Surrogate-model predictions

Formula	Functional	Remark	Work of separation [J/m²]
P6/mmm YCu5(0001) on P6/mmm LaCu2(10-10)	ML-predicted r2SCAN+rVV10	-	2.95
orthorhombic RuB2(001)/orthorhombic CaTiO3(010) interface	ML-predicted r2SCAN+rVV10	this method failed a lab check: work of separation	1.92
monoclinic Nb6C5(110)/cubic LaPd3(110) interface	ML-predicted r2SCAN+rVV10	-	3.26
Im-3m V(100) on P4/mbm Nb3Si2(100)	ML-predicted r2SCAN+rVV10	-	4.86
rhombohedral CaSnF6(01-12)/tetragonal Na2HgO2(001) interface	ML-predicted r2SCAN+rVV10	-	0.29
orthorhombic HfTe5(010)/hexagonal YSi2(10-11) interface	ML-predicted r2SCAN+rVV10	-	0.45
face-centered cubic Al(110)/orthorhombic FeP2(010) interface	ML-predicted r2SCAN+rVV10	this method failed a lab check: work of separation	1.92
3C-Ag(111)/cubic NaF(100) interface	ML-predicted r2SCAN+rVV10	this method failed a lab check: work of separation	0.37
orthorhombic PtGe(001)/orthorhombic MoGe2(001) interface	ML-predicted r2SCAN+rVV10	-	2.7
tetragonal Nb3B2(100)/fcc Cu(110) interface	ML-predicted r2SCAN+rVV10	-	3.55
cubic Yb(100)/ε-GaSe(0001) interface	ML-predicted r2SCAN+rVV10	this method failed a lab check: work of separation	1.02
CaCu5-type ThIr5(0001)/orthorhombic perovskite NdGaO3(110) interface	ML-predicted r2SCAN+rVV10	this method failed a lab check: work of separation	2.21
hexagonal SrPd5(10-10)/cubic Cu3Au(110) interface	ML-predicted r2SCAN+rVV10	-	3.11
orthorhombic Rb2PtS2(001)/orthorhombic Ca2Si(001) interface	ML-predicted r2SCAN+rVV10	-	0.5
orthorhombic NiGe(001)/3C-Ag(100) interface	ML-predicted r2SCAN+rVV10	-	2.06
cubic HoTl(100)/monoclinic Nb6C5(110) interface	ML-predicted r2SCAN+rVV10	-	3.65
CrB-type TaB(111)/rhombohedral LaAlO3(11-20) interface	ML-predicted r2SCAN+rVV10	this method failed a lab check: work of separation	2.34
cubic CdTe(110)/monoclinic LaTaO4(001) interface	ML-predicted r2SCAN+rVV10	-	0.41
Fm-3m LaSe(100) on Pm-3m BaSnO3(110)	ML-predicted r2SCAN+rVV10	this method failed a lab check: work of separation	2.51
rhombohedral RbErS2(0001)/orthorhombic Ba2ZnSb2(011) interface	ML-predicted r2SCAN+rVV10	-	0.27
α-V3S(110)/cubic BaNbO3(110) interface	ML-predicted r2SCAN+rVV10	-	1.69
bct In(101)/cubic PtP2(100) interface	ML-predicted r2SCAN+rVV10	this method failed a lab check: work of separation	1.57
body-centered cubic Mo(111)/face-centered cubic Al(110) interface	ML-predicted r2SCAN+rVV10	-	4.46
orthorhombic Cu2GeTe3(010)/tetragonal Cu2CdSiTe4(110) interface	ML-predicted r2SCAN+rVV10	this method failed a lab check: work of separation	0.63